Formula  Space group  Method  Conduction band spin splitting parameter α_c [eV Å]
SrMg2Ti2SnO9  #160  ML-r²SCAN + SOC  0.0531
C8Zn8Cl4N4Pt  Cmce  ML-r²SCAN + SOC  0.0000
Rb2SeI2Br4  #87  ML-r²SCAN + SOC  0.0000
Ra2PbThO6  R-3  ML-r²SCAN + SOC  0.0000